Machine-learning estimates, not calculations

formula  symmetry  case  functional  remark  result
A-La2O3  -  pair made of copper in an interstitial position and a silicon substitutional on lanthanum  ML-predicted HSE  shallow levels aren't counted  transition level above valence band (+2/0) 4.18 eV
m-HfO2  -  pair made of a tin substitutional on hafnium and a nitrogen substitutional on oxygen  estimated HSE  -  binding energy (positive if they attract) (Fermi level at mid-gap) 0.3 eV
monoclinic Ga2O3  -  pair made of a zinc substitutional on gallium and a manganese substitutional on gallium  ML-estimated HSE  -  binding energy (positive if they attract) (Mn_Ga(-1) + Zn_Ga(-1) → Mn_Ga–Zn_Ga(-2)) -0.41 eV
rock-salt TiC  Fm-3m, #225  Vac_C-mediated Pd_C diffusion  ML-predicted r²SCAN  -  migration barrier 4.82 eV